These calculated values have been blurred a little, so none is exact

formula; symmetry; case; method; remark; result
β-gallium(III) oxide; C2/m, no. 12; complex formed by a F atom occupying an O lattice site and a Ca atom occupying a Ga lattice site; approximate HSE06 hybrid DFT; -; binding energy (positive if they attract) (between neutral defects) 4.14 eV
diamond (carbon); -; complex formed by a substitutional S impurity and a substitutional P impurity; approximate HSE06 hybrid DFT; -; binding energy (positive if they attract) (P_C(0) + S_C(-1) + e⁻ → P_C–S_C(-2)) 2.23 eV
CaF2; Fm-3m; Na on Ca's site next to O on F's site; approximate HSE06 hybrid DFT; -; transition level above valence band (-1/-2) 5.05 eV
zinc-blende GaAs; F-43m; Si on As's site next to Zn on Ga's site; approximate HSE06 hybrid DFT; -; binding energy (positive if they attract) (Si_As(-1) + Zn_Ga(-1) + h⁺ → Si_As–Zn_Ga(-1)) -0.12 eV
tetragonal STO; -; complex formed by a missing Ti atom and a missing O atom; approximate HSE06 hybrid DFT; "sensitive to the host's soft mode; the perfect host can distort, which the reference lacks; v_Ti can rearrange into a lower defect"; binding energy (positive if they attract) (Fermi level at the conduction band's bottom) 1.4 eV
4H-silicon carbide; -; complex formed by a Cl atom occupying a C lattice site and a Be atom occupying a Si lattice site; approximate HSE06 hybrid DFT; -; transition level above valence band (0/-1) 2.85 eV
bromellite (beryllia); -; complex formed by a missing Be atom and a F atom occupying an O lattice site; approximate HSE06 hybrid DFT; -; binding energy (positive if they attract) (Fermi level at mid-gap) 2.49 eV
wurtzite zinc(II) oxide; -; complex formed by a Na atom occupying a Zn lattice site and an Ag atom occupying a Zn lattice site; approximate HSE06 hybrid DFT; a level of Na_Zn may be missing; binding energy (positive if they attract) (Ag_Zn(+1) + Na_Zn(-1) → Ag_Zn–Na_Zn(0)) 0.47 eV
diamond cubic silicon; -; complex formed by C at an interstitial site and a substitutional As impurity; approximate HSE06 hybrid DFT; -; transition level above valence band (+1/0) 0.76 eV
α-quartz silicon dioxide; P3221, no. 154; complex formed by a S atom occupying an O lattice site and an As atom occupying a Si lattice site; approximate HSE06 hybrid DFT; -; transition level below conduction band (0/-1) 3.53 eV
HfSiO4; I41/amd; Si on Hf's site next to Ti on Hf's site; approximate HSE06 hybrid DFT; -; transition level below conduction band (0/-1) 3.84 eV
Si2N2O; Cmc21; Au migration by the interstitial mechanism, orthorhombic, charge -1; approximate r2SCAN meta-GGA; -; migration barrier (along [0 0 1]) 0.94 eV
beta-Si3N4; P63/m; O on N's site next to Si on N's site; approximate HSE06 hybrid DFT; "some electrons of O_N–Si_N(-4) may be the host's own; O_N–Si_N(-4) may not be converged; the host may rearrange around O_N(-3); some electrons of O_N(-3) may be the host's own"; binding energy (positive if they attract) (O_N(-3) + Si_N(-1) → O_N–Si_N(-4)) -0.16 eV
monoclinic HZO; Pc, no. 7; complex formed by H at an interstitial site and a missing Zr atom, alloy with ordered site occupancy; approximate HSE06 hybrid DFT; "v_Zr–H_i(-5) may not be converged; v_Zr can rearrange into a lower defect"; binding energy (positive if they attract) (v_Zr(-4) + H_i(-1) → v_Zr–H_i(-5)) 0.16 eV
hexagonal gallium(III) nitride; -; complex formed by the N self-interstitial and a Mn atom occupying a Ga lattice site; approximate HSE06 hybrid DFT; -; binding energy (positive if they attract) (between neutral defects) 2.06 eV
ZrSiO4; I41/amd; Ca migration by the interstitial mechanism, zircon-type, charge +2; approximate r2SCAN meta-GGA; -; migration barrier (along [0 0 1]) 0.15 eV
BN; F-43m; N vacancy; approximate HSE06 hybrid DFT; "v_N(-3) can rearrange into a lower defect; v_N(-3) has rearranged away from the named sites; v_N can rearrange into a lower defect; at or just beyond a band edge in HSE06"; transition level above valence band (-1/-3) 6.66 eV
fcc iridium; -; V_{Ir}-mediated Mo_{Ir} diffusion; approximate r2SCAN meta-GGA; -; migration barrier (in all three dimensions) 3.15 eV
bixbyite In2O3; Ia-3; Sn on In's site next to a vacancy of In; approximate HSE06 hybrid DFT; the host may rearrange around Sn_In–v_In(+1); binding energy (positive if they attract) (Sn_In(+1) + v_In(0) → Sn_In–v_In(+1)) 0.22 eV
θ-aluminum oxide; -; Be diffusing interstitially, charge state +2; approximate r2SCAN meta-GGA; -; migration barrier (along [0 1 0]) 0.36 eV
cubic zinc telluride; -; complex formed by a missing Te atom and a Cl atom occupying a Te lattice site; approximate HSE06 hybrid DFT; v_Te can rearrange into a lower defect; binding energy (positive if they attract) (Cl_Te(+1) + v_Te(+2) → Cl_Te–v_Te(+3)) -0.47 eV
cubic Y2O3; Ia-3; Al on Y's site next to Al on Y's site; approximate HSE06 hybrid DFT; the host may rearrange around Al_Y–Al_Y(+2); transition level above valence band (+2/+1) 0.9 eV
monoclinic hafnia; -; complex formed by an Y atom occupying a Hf lattice site and a Si atom occupying a Hf lattice site; approximate HSE06 hybrid DFT; -; binding energy (positive if they attract) (Si_Hf(+1) + Y_Hf(-1) → Si_Hf–Y_Hf(0)) 0.78 eV
hexagonal La2O3; P-3m1; vacancy of La next to a vacancy of O; approximate HSE06 hybrid DFT; v_La–v_O(-5) may not be converged; transition level above valence band (-3/-5) 5.34 eV